Machine-learning estimates, not calculations

crystal	functional	remark	work per unit area to separate the interface into two free surfaces [J/m2]
P63/mmc Co(0001) on P4/mmm BaNb4O6(001)	ML-predicted r2SCAN+rVV10	-	1.8
F-43m CuBr(110) on Pnma LaScO3(001)	ML-predicted r2SCAN+rVV10	-	1
FeNi₃ (110)/TiSi₂ (010) [Cmcm] interface	ML-predicted r2SCAN+rVV10	-	5
NbO (100)/SmRh (111) interface	ML-predicted r2SCAN+rVV10	-	3.5
Pb (100)/Mo₂GaC (0001) interface	ML-predicted r2SCAN+rVV10	-	2.7
Pm-3m YPd3(100) on P4/nmm BaHI(001)	ML-predicted r2SCAN+rVV10	this method failed a lab check: work of separation	0.9
GaF₃ (101̄4)/cubic C (110) interface	ML-predicted r2SCAN+rVV10	-	1.6
Fd-3m LiGa(111) on P-3m1 Ta2C(01-11)	ML-predicted r2SCAN+rVV10	-	2
LaInO₃ (100)/perovskite CaSnO₃ (001) interface	ML-predicted r2SCAN+rVV10	-	2.7
R-3m KYS2(0001) on P-3m1 La2O2S(0001)	ML-predicted r2SCAN+rVV10	-	0.3
fcc Co (110)/Ag₂BaSnSe₄ (001) interface	ML-predicted r2SCAN+rVV10	this method failed a lab check: work of separation	2
Im-3m Li(100) on Pm-3n Mo3Ge(111)	ML-predicted r2SCAN+rVV10	-	2.3
Ta₃B₂ (111)/TiCoSb (110) interface	ML-predicted r2SCAN+rVV10	this method failed a lab check: work of separation	3.6
Ca (111)/BaAg₅ (0001) interface	ML-predicted r2SCAN+rVV10	-	1.7
FeAl₆ (100)/HfSiO₄ (101) interface	ML-predicted r2SCAN+rVV10	this method failed a lab check: work of separation	1.9
ZrRh₃ (110)/Al (110) interface	ML-predicted r2SCAN+rVV10	-	5.9
Ag₂BaGeS₄ (001)/BaTe (100) interface	ML-predicted r2SCAN+rVV10	-	0.6
Ni₃N (101̄1)/InTe (111) interface	ML-predicted r2SCAN+rVV10	-	2.5
Ti₂C (111)/MoGe₂ (001) interface	ML-predicted r2SCAN+rVV10	-	4.2
P63/mmc Ru(0001) on I4/mmm Ca4As2O(001)	ML-predicted r2SCAN+rVV10	this method failed a lab check: work of separation	1.7
P4/mmm MnGa(001) on P63/mmc TaS2(0001)	ML-predicted r2SCAN+rVV10	-	2.4
NdTe (100)/ZnCl₂ (110) interface	ML-predicted r2SCAN+rVV10	this method failed a lab check: work of separation	0.8
V₃Si (110)/RbHgF₃ (110) interface	ML-predicted r2SCAN+rVV10	this method failed a lab check: work of separation	3.9
Pd₄Se (100)/LuMg (110) interface	ML-predicted r2SCAN+rVV10	-	4.5